Crystal & Theory & Remark & Conduction band offset ΔE$_c$ (positive if lower in AgTaO$_3$) [eV] \\
\hline
AgTaO$_3$/YSc$_x$Lu$_{1-x}$O$_3$ (x = 0.5) interface, coherently strained to (001)-oriented PrScO$_3$ & an ML model of a dielectric-dependent hybrid+SOC & this method failed a lab check & 3.05 \\